Surrogate-model predictions

At the ML-r2SCAN+rVV10 level, PtAl (100) on RuGe (100) (remark: this method failed a lab check: work of separation) shows a work of separation of 3.6 J/m².